Estimates, from a fitted model

Columns: ML-estimated modulus of compression [GPa]; ML-estimated Debye temperature [kelvin]; ML-estimated heat conductivity [W/(cm K)]; ML-estimated enthalpy of formation [eV atom⁻¹]
Ce1 O1 Sb1 Te2: 49.4, 179, 0.0073, -1.55
Ca6 O8 Pd1: 118, 533, 0.0420, -2.80
Ge1 Si2 Ti3: 142, 589, 0.109, -0.75
Ni0.2Pd0.8Re2O8 (P-3m1, #164): 26.0, 220, 0.0298, -1.45
Cl3 Fe1 O9 (P63, #173): 23.6, 268, 0.0246, -0.32
Li0.75Co0.95Al0.05O2: 126, 515, 0.069, -1.65
In1 Os2: 240, 281, 0.143, 0.24
Ir0.91Se1.96Te0.04: 111, 241, 0.051, -0.40